README: all listed values are machine-learned estimates of what the stated method would give and should not be cited as calculations or measurements. Some random noise has been added.

The table lists the ML-HSE06 pair binding energy for neutral pair from neutral constituents (positive if bound) for the Ti_{i}-O_{i} complex in wurtzite GaN (P63mc, hexagonal) as about 3.8 eV.
Here the binding energy (positive if they attract) (between neutral defects) for Sr on Sc's site next to interstitial Al in cubic Sc2O3 (Ia-3) is given by ML-HSE06 as about 5.7 eV.
For the C_Zr–Cu_i center in monoclinic ZrO2 (P2_1/c), the ML-HSE06 pairing energy (neutral pair from neutral constituents, > 0 is attractive) is 1.80 eV.
Checked the ML-HSE06 association energy for neutral pair from neutral constituents (> 0 is attractive) for Sc on Zr's site next to vanadium on Si's site in ZrSiO4 (I41/amd) and got about 5.34 eV.
Within the ML-HSE06 approximation, the binding energy (energy released when two neutral defects form a neutral pair) for a single Mg atom replacing W adjacent to Si at a site normally held by W in 1L tungsten disulfide takes the value about 1.6 eV.
System: the N_Sb-P_Sb complex in GaSb; functional: ML-HSE06; binding energy E_b (positive = bound) for neutral defects: 0.4 eV.
The ML-HSE06 prediction for the Eb (isolated defects minus complex) for neutral pair from neutral constituents of Bi on As's site next to interstitial Na in cubic BAs (F-43m) is 0.2 eV.
Method: ML-HSE06; property: E_bind (neutral pair from neutral constituents, energy cost of separating the pair); structure: a defect pair of an oxygen-site vacancy and phosphorus incorporated on the indium sublattice (VO–PIn) in bixbyite diindium trioxide; value: -0.4 eV.
